Estimates, from a fitted model

# ML-estimated fundamental band gap [eV]; ML-estimated modulus of rigidity [GPa]; ML-estimated bulk modulus [GPa]
TlSrSbS4 (Pnma, no. 62): 2.00 14 27
Cu1.974Fe0.126Zn1.02Ge0.77Si0.2Se4: 1.51 28 68
Pd0.8Ni0.2Br2 (P-3m1, no. 164): 1.64 9 18
FeTe0.2S3.8: 1.30 21 31
InNaPH5O4F: 4.91 17 32
K3NbS4: 3.12 8 19
MoSe1.7Te0.3: 1.45 33 48
Ag5CsP2S8: 2.61 13 38
BaSi2S5 (Pccn, no. 56): 4.21 17 30
HgLu1.95Yb0.05S4: 1.95 25 76
AlSb0.7As0.3: 1.63 34 62
Cu2ZnSn0.18Ge0.82S4: 2.00 34 80
Zn0.02Cd0.98Te: 1.51 14 41
CsCeS1.98Se0.02: 2.56 20 38
Zn1.5Sr0.5B2S5: 3.33 22 41
NiFe2Zr4Ba6O18: 2.54 80 150
CuHgIn0.92Ga0.08Se3: 0.85 19 55
ordered AlSn0.5Ge0.5S3: 2.25 18 29
Ge2S: 1.03 23 34
Ba3Sn0.9Bi2.1Se8: 0.81 20 39
Mo2La3O11Br: 3.32 38 90
Na2CdSi2Se6: 2.69 12 25
Sr2GeF8: 8.34 27 60
CaLa2Ti2.76Zr0.24O10: 3.48 75 150
Ba0.8Ca0.2SrAl4O8: 6.42 50 90
Sn4As2Ir2O11: 2.33 48 110
Sr0.97Ca0.03LaAl3O7: 6.08 55 110
ScAg3O3: 2.14 25 100
Sm2Se3O9: 4.46 23 46
SnZr0.4Ti0.6Se3: 0.72 19 33
AsNF6: 5.91 5.5 8
CuLuSrO3: 3.47 44 110